These notes report only estimates from a machine-learned model of what the named methods would give, not calculations or measurements. Some random noise has been added.

The entry for a complex of a substitutional La impurity at the Ge site and a substitutional vanadium impurity at the Ge site in zinc-blende Si0.5Ge0.5 (long-range-ordered alloy) records the ML-predicted hybrid DFT (HSE06) binding energy (neutral pair from neutral constituents, > 0 is attractive) as 2.1 eV.
The ML-predicted hybrid DFT (HSE06) number for the sequential binding energy (energy with which the preformed neutral cluster holds one further neutral interstitial) of a single Al interstitial trapped by the dopant-decorated vacancy Bi2V in diamond cubic silicon is 4.0 eV.
ML-predicted hybrid DFT (HSE06) puts the binding energy (positive if they attract) (between neutral defects) for the Se_Si-Fe_i associate in zinc-blende Si0.5Ge0.5 (ordered alloy phase) at about 0.7 eV.
According to ML-predicted hybrid DFT (HSE06), the pairing energy for neutral pair from neutral constituents (positive means attraction) for substitutional Nb on the Si site next to a W interstitial defect in zinc blende Si₀.₅Ge₀.₅ (alloy with ordered site occupancy) equals 1.43 eV.
Evaluating the binding energy of the complex for neutral defects (positive if bound) for interstitial Mo next to interstitial vanadium in diamond cubic Si (Fd-3m) with ML-predicted hybrid DFT (HSE06) gives 0.8 eV.
The binding energy (positive if they attract) (between neutral defects) obtained with ML-predicted hybrid DFT (HSE06) for the $\mathrm{B_{i}}$-$\mathrm{Sn_{Ge}}$ complex in zinc-blende Si$_{0.5}$Ge$_{0.5}$ (alloy with ordered site occupancy) is about 0.41 eV.
